Estimates for ideal, clean interfaces

ML-r2SCAN+rVV10 predicts that TiSe(10-10) (P63/mmc) covered by NbGa3(112) (I4/mmm) has a work of separation of 1.51 J/m².
ML-r2SCAN+rVV10 predicts that CuI(110) (F-43m) covered by GdSb(100) (Fm-3m) (remark: this method failed a lab check: work of separation) has a work of separation of 0.52 J/m².
ML-r2SCAN+rVV10 gives Pnma TiB(101) on Fm-3m Co2FeAl(110) a work of separation of 4.04 J/m².
ML-r2SCAN+rVV10 gives P4/mmm TiAl(101) on P21/m PbTi3O7(001) (remark: this method failed a lab check: work of separation) a work of separation of 2.12 J/m².
ML-r2SCAN+rVV10 predicts that TaTe4(100) (P4/mcc) covered by NbAu2(10-11) (P6/mmm) has a work of separation of 1.38 J/m².
ML-r2SCAN+rVV10 gives NbIr(101) (P4/mmm) covered by TmIn3(111) (Pm-3m) a work of separation of 3.02 J/m².
ML-r2SCAN+rVV10 predicts that Ca4As2O(103) (I4/mmm) covered by WC(10-10) (P-6m2) (remark: this method failed a lab check: work of separation) has a work of separation of 2.15 J/m².
ML-r2SCAN+rVV10 gives YN(100) (Fm-3m) covered by LaOS(110) (Cmce) a work of separation of 0.88 J/m².
ML-r2SCAN+rVV10 predicts that Pm-3m CoAl(110) on Cmc21 Sr2Nb2O7(010) (remark: this method failed a lab check: work of separation) has a work of separation of 0.87 J/m².
ML-r2SCAN+rVV10 predicts that Fm-3m Al(100) on P-3m1 Sm2O2S(01-11) (remark: this method failed a lab check: work of separation) has a work of separation of 1 J/m².
ML-r2SCAN+rVV10 predicts that ScNiBi(110) (F-43m) covered by CuInTe2(110) (I-42d) has a work of separation of 1.68 J/m².
ML-r2SCAN+rVV10 predicts that Im-3m Ir3Ge7(110) on Pm-3m CoGa(110) has a work of separation of 2.77 J/m².
ML-r2SCAN+rVV10 gives PdF4(100) (Fdd2) covered by Cu(111) (Fm-3m) (remark: this method failed a lab check: work of separation) a work of separation of 3.49 J/m².
ML-r2SCAN+rVV10 predicts that Pnma Cr3C2(001) on Pm-3m SrTiO3(110) (remark: this method failed a lab check: work of separation) has a work of separation of 2.14 J/m².
ML-r2SCAN+rVV10 gives Pnma CaTiO3(100) on I-42m Cu2CdSnS4(001) a work of separation of 0.47 J/m².
ML-r2SCAN+rVV10 predicts that Fm-3m TbAs(100) on Fm-3m Co2MnSi(110) has a work of separation of 2.06 J/m².
ML-r2SCAN+rVV10 gives TaTe2(20-1) (C2/m) covered by Mo2GaC(0001) (P63/mmc) a work of separation of 2.07 J/m².
ML-r2SCAN+rVV10 gives P42/mnm CrO2(110) on P63/mmc Zn(0001) a work of separation of 1.48 J/m².
ML-r2SCAN+rVV10 predicts that La2O3(0001) (P-3m1) covered by LaRu2(111) (Fd-3m) (remark: this method failed a lab check: work of separation) has a work of separation of 1.25 J/m².
ML-r2SCAN+rVV10 gives Fm-3m ScSe(100) on P6/mmm LaCu2(10-10) a work of separation of 1.46 J/m².
ML-r2SCAN+rVV10 gives IrO2(101) (P42/mnm) covered by Al(100) (Fm-3m) a work of separation of 4.5 J/m².
ML-r2SCAN+rVV10 gives Pm-3m RuAl(100) on I-43d Y2C3(100) a work of separation of 3.86 J/m².
ML-r2SCAN+rVV10 predicts that KI(110) (Fm-3m) covered by HoNiSb(110) (F-43m) has a work of separation of 0.52 J/m².
ML-r2SCAN+rVV10 predicts that NiO(100) (Fm-3m) covered by NaBr(100) (Fm-3m) has a work of separation of 0.47 J/m².